Estimates, from a fitted model

For each compound: ML-estimated modulus of compression [GPa]; ML-estimated Debye temperature [K]
diphosphorus trisulfide (P$_2$S$_3$) is 14 226
CrSeF is 38 297
Ce$_3$Si$_4$O$_{14}$ is 130 472
AuVO$_4$ is 41 250
europium(II) molybdate (EuMoO$_4$) is 90 349
Hf2N is 190 349
LuBi3Ti4O14 is 120 404
K$_{0.4}$Rb$_{0.6}$I is 11 113
Ho$_6$BFeS$_{12}$ is 80 289
Cs$_{0.42}$Rb$_{1.58}$ is 2.4 51.3
MnK3H5 is 18 307
FeNiPt is 210 318
Mn5Ce is 80 303
praseodymium titanate (Pr$_2$Ti$_2$O$_7$) is 170 500
(CH$_4$)$_2$OsBr$_6$ is 10 155
pyrochlore dysprosium ruthenate is 200 469
CsHPbBr4 is 11 105
La3NbV2Cu18 is 110 274
Sm$_3$S$_4$Cl is 73 283
CuIr (space group Pm-3m) is 230 329
KNa$_3$O$_2$ is 46 430
monoclinic magnesium bromate (Mg(BrO$_3$)$_2$) (space group No. 4) is 21 281
HoNbSe$_4$ is 57 223
RbAlH$_4$ is 10 235
W$_{0.6423}$Mo$_{0.1707}$Zr$_{0.034}$B$_2$ is 300 656
monoclinic KV$_5$S$_8$ (space group No. 5) is 65 340
GeSn$_2$O$_4$ is 39 296
bismuth selenochloride (BiSeCl) is 30 149
ZnFe$_2$As$_{1.7}$P$_{0.3}$ is 100 315
Li$_{0.95}$Ag$_{0.05}$MnF$_3$ is 73 448
NiGaGe is 120 345
Sr$_{0.9}$Ba$_{0.1}$FeO$_3$ is 140 500